Surrogate-model predictions

[surrogate r2SCAN+rVV10] Pu2C3-type Y2C3 (100)/rock-salt HoS (100): W_sep = 1.3 J/m²
[surrogate r2SCAN+rVV10] Pm-3m LaMg(100) on Pnma GdScO3(100) (remark: this method failed a lab check: work of separation): W_sep = 1.5 J/m²
[surrogate r2SCAN+rVV10] orthorhombic YGe (010)/orthorhombic Ni3B (010): W_sep = 4 J/m²
[surrogate r2SCAN+rVV10] P-31m Ta2N(11-2-1) on I4/mmm Li2CN2(101) (remark: this method failed a lab check: work of separation): W_sep = 0.8 J/m²
[surrogate r2SCAN+rVV10] tetragonal Ti5Se4 (110)/orthorhombic ScGe2 (010): W_sep = 1.3 J/m²
[surrogate r2SCAN+rVV10] C2/c ZnSiO3(110) on Fm-3m BaSe(100): W_sep = 0.9 J/m²
[surrogate r2SCAN+rVV10] film of CoAl (110) on PdSi (011) (MnP structure) (remark: this method has passed no lab check, and failed one on pairs that react): W_sep = 3 J/m²
[surrogate r2SCAN+rVV10] cubic AlAs (100)/tetragonal AgAuF4 (100): W_sep = 3.4 J/m²
[surrogate r2SCAN+rVV10] cubic Na2Se (110)/cubic LaAlO3 (110): W_sep = 0.7 J/m²
[surrogate r2SCAN+rVV10] β′-NbRu (111)/fluorite-type PtIn2 (110): W_sep = 3.1 J/m²
[surrogate r2SCAN+rVV10] trigonal Sb2Te (0001)/tetragonal PbTiO3 (100) (remark: this method failed a lab check: work of separation): W_sep = 0.4 J/m²
[surrogate r2SCAN+rVV10] orthorhombic BaPd (111)/bcc V (110): W_sep = 2.4 J/m²